Estimated by a model fitted to DFT

When the germanium–gallium complex (Ge_C–Ga_C) in C [Fd-3m, no. 227] is calculated with ML-predicted hybrid DFT (HSE06) (remark: shallow levels aren't counted), the E(0/−1) - E_VBM is 2.81 eV.
When interstitial Cl next to interstitial N in 2H-MoS2 [P63/mmc] is calculated with surrogate hybrid DFT (HSE06) (remark: shallow levels aren't counted), the E(+1/0) - E_VBM is 0.17 eV.
We ran ML-hybrid DFT (HSE06) on the chromium–indium complex (Cr_i–In_Al) in alpha-Al2O3 (remark: shallow levels aren't counted) and found that its E(−1/−2) - E_VBM is 7.71 eV.
We ran ML-hybrid DFT (HSE06) on Al on Hf's site next to interstitial Fe in monoclinic HfO2 [P21/c] (remark: shallow levels aren't counted) and found that its E(+1/0) - E_VBM is 2.83 eV.
We ran ML-hybrid DFT (HSE06) on the sulfur–oxygen complex (S_O–O_Si) in low quartz (SiO2) (remark: shallow levels aren't counted) and found that its E(0/−1) - E_VBM is 5.12 eV.
When the lithium–beryllium complex (Li_B–Be_B) in BN [F-43m, no. 216] is calculated with ML-estimated hybrid DFT (HSE06) (remark: shallow levels aren't counted), the E(0/−1) - E_VBM is 0.92 eV.
We ran estimated hybrid DFT (HSE06) on the nitrogen–gallium complex (N_O–Ga_O) in MgO (remark: shallow levels aren't counted) and found that its E(+5/+4) - E_VBM is 0.18 eV.
We ran surrogate hybrid DFT (HSE06) on P on Si's site next to vanadium (V, which isn't a vacancy) on Si's site in diamond cubic Si [Fd-3m] (remark: shallow levels aren't counted) and found that its E(+1/0) - E_VBM is 0.43 eV.